Estimates for ideal, clean interfaces

We ran ML-predicted r²SCAN+rVV10 on cubic MgPd (111) on orthorhombic PtGe (001) and found that its work of separation (WoS) is 2.6 J m⁻². When hexagonal VB2 (10-11) on β-TeO3 (11-20) is calculated with ML-predicted r²SCAN+rVV10 (remark: this method failed a lab check: work of separation), the work of separation (WoS) is 4.6 J m⁻². When hexagonal Ti (10-11) on orthorhombic PtGe2 (010) is calculated with ML-predicted r²SCAN+rVV10, the work of separation (WoS) is 3.51 J m⁻². When cubic ZrRu (110) on rhombohedral Pt3Te4 (0001) is calculated with ML-predicted r²SCAN+rVV10, the work of separation (WoS) is 2.14 J m⁻². When rhombohedral As (0001) on fcc Pd (111) is calculated with ML-predicted r²SCAN+rVV10, the work of separation (WoS) is 2.16 J m⁻². We ran ML-predicted r²SCAN+rVV10 on cubic C (111) on cubic ZnS (111)A and found that its work of separation (WoS) is 1.97 J m⁻². We ran ML-predicted r²SCAN+rVV10 on rhombohedral Ba2NF (10-14) on cubic SrTiO3 (100) and found that its work of separation (WoS) is 2.97 J m⁻². When tetragonal TaP (001) on tetragonal ZnP2 (001) is calculated with ML-predicted r²SCAN+rVV10 (remark: this method failed a lab check: work of separation), the work of separation (WoS) is 2.7 J m⁻². When tetragonal NaMgAs (001) on tetragonal PdS (101) is calculated with ML-predicted r²SCAN+rVV10, the work of separation (WoS) is 0.98 J m⁻². We ran ML-predicted r²SCAN+rVV10 on cubic AlAs (110) on cubic AgCl (110) and found that its work of separation (WoS) is 1.3 J m⁻². We ran ML-predicted r²SCAN+rVV10 on tetragonal Ti5Si4 (001) on cubic FeCo (110) and found that its work of separation (WoS) is 3.81 J m⁻². We ran ML-predicted r²SCAN+rVV10 on trigonal SrSb2O6 (10-11) on monoclinic HfSe3 (10-1) and found that its work of separation (WoS) is 0.55 J m⁻². We ran ML-predicted r²SCAN+rVV10 on hexagonal Ru2B3 (10-12) on L12 HfIr3 (100) and found that its work of separation (WoS) is 5.57 J m⁻². When Fm-3m Ir(110) on P4/mmm TiAl(110) is calculated with ML-predicted r²SCAN+rVV10, the work of separation (WoS) is 5.77 J m⁻². We ran ML-predicted r²SCAN+rVV10 on anti-ThCr2Si2-type Gd2BiO2 (103) on cubic La (100) and found that its work of separation (WoS) is 2.01 J m⁻². We ran ML-predicted r²SCAN+rVV10 on orthorhombic Ag3Sn (001) on hexagonal Pd2Ge (11-21) and found that its work of separation (WoS) is 2.01 J m⁻². When hexagonal TaSi2 (0001) on tetragonal AlGaAs2 (001) [zincblende (100)] is calculated with ML-predicted r²SCAN+rVV10 (remark: this method failed a lab check: work of separation), the work of separation (WoS) is 1.76 J m⁻². When hexagonal NbN (10-10) on hexagonal NiAs (10-11) is calculated with ML-predicted r²SCAN+rVV10, the work of separation (WoS) is 1.72 J m⁻². When spinel Mg2GeO4 (111) on orthorhombic SrCO3 (001) is calculated with ML-predicted r²SCAN+rVV10, the work of separation (WoS) is 1.52 J m⁻². When Fm-3m ZrN(100) on Imm2 Cu2GeTe3(010) is calculated with ML-predicted r²SCAN+rVV10, the work of separation (WoS) is 1.01 J m⁻². We ran ML-predicted r²SCAN+rVV10 on cubic SrTl (111) on rock-salt TbAs (100) and found that its work of separation (WoS) is 1.13 J m⁻². We ran ML-predicted r²SCAN+rVV10 on orthorhombic KNbO3 (100) on orthorhombic CaCl2 (010) and found that its work of separation (WoS) is 0.31 J m⁻². When trigonal Sm2O2Se (01-11) on trigonal Li2CeP2 (10-11) is calculated with ML-predicted r²SCAN+rVV10, the work of separation (WoS) is 0.89 J m⁻². When hexagonal Ta2AlC (0001) on 4H SiC (0001)A is calculated with ML-predicted r²SCAN+rVV10 (remark: this method failed a lab check: work of separation), the work of separation (WoS) is 5.38 J m⁻². When CsCl-type PrCd (111) on β′-NbRu (101) is calculated with ML-predicted r²SCAN+rVV10, the work of separation (WoS) is 2.79 J m⁻². We ran ML-predicted r²SCAN+rVV10 on orthorhombic SrSn (001) on CsCl-type HoHg (100) and found that its work of separation (WoS) is 1.64 J m⁻². When Fm-3m Th(100) on Pmmn CuTe(001) is calculated with ML-predicted r²SCAN+rVV10, the work of separation (WoS) is 1.86 J m⁻². We ran ML-predicted r²SCAN+rVV10 on tetragonal ZrSiS (001) on MAX-phase Ti2AlN (0001) and found that its work of separation (WoS) is 3.14 J m⁻². We ran ML-predicted r²SCAN+rVV10 on trigonal CaZn2P2 (0001) on cubic CaSe (100) and found that its work of separation (WoS) is 0.58 J m⁻². We ran ML-predicted r²SCAN+rVV10 on Fe(110) on BiOCl(001) (matlockite structure) (remark: this method failed a lab check: a work of adhesion's change between two substrates) and found that its interfacial cleavage energy is 0.71 J m⁻². When rhombohedral As (0001) on trigonal MgAl2C2 (0001) is calculated with ML-predicted r²SCAN+rVV10 (remark: this method failed a lab check: work of separation), the work of separation (WoS) is 0.74 J m⁻². We ran ML-predicted r²SCAN+rVV10 on cubic Yb (111) on hexagonal Sc5Si3 (0001) and found that its work of separation (WoS) is 1.88 J m⁻².